dineodymium trisulfide (No. 70), Nd interstitial | ML-r2SCAN+rVV10 with HSE06 band edges (remark: further charges may be stable; 4f levels left out) | transition level ε(+1/0) measured from the VBM: 2.40 eV